## ScZn deposited on zinc oxide (10-10)
ML-r2SCAN meta-GGA results
specific interfacial energy: -3.25 J/m^2

## YPb3 deposited on SiGe (110)
ML-r2SCAN meta-GGA results
specific interfacial energy: 0.37 J/m^2